{"compound": "Ca2YN3", "space_group": "P-1, No. 2", "system": "one calcium and one yttrium atom with their lattice sites swapped, charge: 0", "method": "ML-r2SCAN", "site-exchange energy for two neighboring atoms [eV]": 0.26}
{"compound": "Ba2ZrIrO6", "space_group": "I4/m, No. 87", "system": "one iridium and one zirconium atom with their lattice sites swapped, charge: 0", "method": "ML-r2SCAN", "site-exchange energy for two neighboring atoms [eV]": 0.99}